Surrogate-model predictions

Crystal & Functional & Remark & Work of separation [J/m²] \\
\hline
LaB6(111) (Pm-3m)/Cu2O(111) (Pn-3m) stack & ML-predicted r2SCAN+rVV10 & this method failed a lab check: work of separation & 2 \\
SmSF(001) (P4/nmm)/IrP3(100) (Im-3) stack & ML-predicted r2SCAN+rVV10 & - & 0.9 \\
CsS(101) (Immm)/Li2Se(110) (Fm-3m) stack & ML-predicted r2SCAN+rVV10 & - & 0.4 \\
Li(100) (Im-3m)/TmTl(100) (Pm-3m) stack & ML-predicted r2SCAN+rVV10 & - & 1.7 \\
4H-structured SiC(11−20) with a Ce(001) overlayer & ML-predicted r2SCAN+rVV10 & this method failed its lab check & 3.2 \\
F-43m InP(110) on Fm-3m Rb2PbCl6(110) & ML-predicted r2SCAN+rVV10 & - & 0.8 \\
ZrTe3(001) (P2_1/m)/Cs2HgO2(001) (I4/mmm) stack & ML-predicted r2SCAN+rVV10 & this method failed a lab check: work of separation & 0.3 \\
TaIr3(110) (Pm-3m)/Pd2B(101) (Pnnm) stack & ML-predicted r2SCAN+rVV10 & - & 4.6 \\